Estimates, from a fitted model

Table. ML-estimated volume per atom [Å³].
H9W3N3Cl4O4 [P21/c] = 13.3
Er4P6H3O18N3 = 11.7
Ca0.03Ba0.97GeP2O8 = 12.9
Mn2Zn = 13.7
SrB9HO15 = 10.0
Sr2AlGaO5 = 13.4
Al2AgBr5O = 29
HoCoSi3 = 15.6